{"compound": "AgPdGaO4", "space_group": "Imma", "method": "ML-DFT (r2SCAN)", "bulk modulus K [GPa]": 161}
{"compound": "Mg2TeS", "space_group": "P-43n", "method": "ML-r2SCAN+rVV10", "bulk modulus K [GPa]": 47}
{"compound": "Y3Mg3PdCuGa", "space_group": "P-6", "method": "ML-DFT (r2SCAN)", "bulk modulus K [GPa]": 66}
{"compound": "Na4Zr2SnPd2Se11", "space_group": "R3c", "method": "ML-r2SCAN+rVV10", "bulk modulus K [GPa]": 41}
{"compound": "Al5Zn3Cu4AgPt2", "space_group": "C2", "method": "ML-DFT (r2SCAN)", "bulk modulus K [GPa]": 139}
{"compound": "Ca2Ru", "space_group": "I4/mcm", "method": "ML-DFT (r2SCAN)", "bulk modulus K [GPa]": 42}
{"compound": "YAlIn2", "space_group": "Cmcm", "method": "ML-DFT (r2SCAN)", "bulk modulus K [GPa]": 66}
{"compound": "Zr3Pt3Mg2Be", "space_group": "Amm2", "method": "ML-DFT (r2SCAN)", "bulk modulus K [GPa]": 137}
{"compound": "Y2AgS", "space_group": "Cmcm", "method": "ML-r2SCAN+rVV10", "bulk modulus K [GPa]": 84}
{"compound": "VAsBr10", "space_group": "P-1", "method": "ML-r2SCAN+rVV10", "bulk modulus K [GPa]": 12}
{"compound": "Cd7CoP16", "space_group": "I23", "method": "ML-r2SCAN+rVV10", "bulk modulus K [GPa]": 68}
{"compound": "GdCa15InSi15O48", "space_group": "P1", "method": "ML-r2SCAN+U", "bulk modulus K [GPa]": 103}